Machine-learning estimates, not calculations

Co2FeAl(110) on Bi2O2Te(112) by surrogate r2SCAN+rVV10 (remark: this method failed a lab check: work of separation) -> W_sep 1.5 J/m^2
Pm-3m MgAu(110) on Pm-3m TlBr(110) by surrogate r2SCAN+rVV10 (remark: this method failed a lab check: work of separation) -> W_sep 0.7 J/m^2